1. 1L SnO on a HfTe₂ electrode: ML-r2SCAN+rVV10 unrelaxed work of separation 0.20 J/m²
2. 1L SnS on a Td-MoTe₂ electrode: ML-r2SCAN+rVV10 unrelaxed work of separation 0.33 J/m²
3. 1L h-BN on a Ti₂CCl₂ electrode: ML-r2SCAN+rVV10 unrelaxed work of separation 0.26 J/m²
4. 1L Bi₂Te₃ on a NbSe₂ electrode: ML-r2SCAN+rVV10 unrelaxed work of separation 0.28 J/m²
5. 1L GaS on a NiTe₂ electrode: ML-r2SCAN+rVV10 unrelaxed work of separation 0.24 J/m²
6. 1L SnS on an IrO₂ (110) electrode: ML-r2SCAN+rVV10 unrelaxed work of separation 2.58 J/m²
7. monolayer α-In2Se3 (tetrahedral In down) on TiN(100): ML-r2SCAN+rVV10 unrelaxed work of separation 0.57 J/m²
8. 1L WS₂ on a NiTe₂ electrode: ML-r2SCAN+rVV10 unrelaxed work of separation 0.29 J/m²
9. 1L MoSSe (S side down) on a VS₂ electrode: ML-r2SCAN+rVV10 unrelaxed work of separation 0.34 J/m²
10. monolayer ZrS3 on Sc(10-10): ML-r2SCAN+rVV10 unrelaxed work of separation 6.51 J/m²
11. 1L PdS₂ on a ZrSiS electrode: ML-r2SCAN+rVV10 unrelaxed work of separation 0.29 J/m²
12. 1L antimonene on an Ag (110) electrode: ML-r2SCAN+rVV10 unrelaxed work of separation 0.91 J/m²
13. 1L MoTe₂ on an In (001) electrode: ML-r2SCAN+rVV10 unrelaxed work of separation 0.41 J/m²
14. 1L WSSe (Se side down) on a NbN (100) electrode: ML-r2SCAN+rVV10 unrelaxed work of separation 0.78 J/m²
15. 1L ZrSe₂ on an Os (0001) electrode: ML-r2SCAN+rVV10 unrelaxed work of separation 1.47 J/m²
16. 1L SnS₂ on a Rh (111) electrode: ML-r2SCAN+rVV10 unrelaxed work of separation 3.16 J/m²
17. 1L PdSe₂ on a NbS₂ electrode: ML-r2SCAN+rVV10 unrelaxed work of separation 0.33 J/m²
18. 1L GaTe on a Ca₂N electrode: ML-r2SCAN+rVV10 unrelaxed work of separation 1.48 J/m²
19. monolayer ZrNCl on Td-WTe2: ML-r2SCAN+rVV10 unrelaxed work of separation 0.22 J/m²
20. 1L HfS₂ on a Cr (110) electrode: ML-r2SCAN+rVV10 unrelaxed work of separation 2.41 J/m²
21. monolayer WSe2 on HfSiS: ML-r2SCAN+rVV10 unrelaxed work of separation 0.30 J/m²
22. 1L ZrS₃ on a Cu (110) electrode: ML-r2SCAN+rVV10 unrelaxed work of separation 1.98 J/m²
23. monolayer TiS3 on MoSi2(110): ML-r2SCAN+rVV10 unrelaxed work of separation 1.65 J/m²
24. 1L α-In₂Se₃ (tetrahedral In down) on a Sc (101̄0) electrode: ML-r2SCAN+rVV10 unrelaxed work of separation 6.47 J/m²
25. monolayer SnSe on ZrN(100): ML-r2SCAN+rVV10 unrelaxed work of separation 1.34 J/m²
26. 1L BiOBr on a PdBi₂ electrode: ML-r2SCAN+rVV10 unrelaxed work of separation 0.28 J/m²
27. monolayer GaSe on PdTe2: ML-r2SCAN+rVV10 unrelaxed work of separation 0.25 J/m²
28. 1L WSSe (Se side down) on a RhTe₂ electrode: ML-r2SCAN+rVV10 unrelaxed work of separation 0.31 J/m²
29. 1L WSi₂N₄ on a NbSe₂ electrode: ML-r2SCAN+rVV10 unrelaxed work of separation 0.31 J/m²
30. monolayer PtS2 on Ga(010): ML-r2SCAN+rVV10 unrelaxed work of separation 0.90 J/m²
31. 1L MoSe₂ on a RhTe₂ electrode: ML-r2SCAN+rVV10 unrelaxed work of separation 0.33 J/m²
32. 1L PtTe₂ on a PtTe electrode: ML-r2SCAN+rVV10 unrelaxed work of separation 0.45 J/m²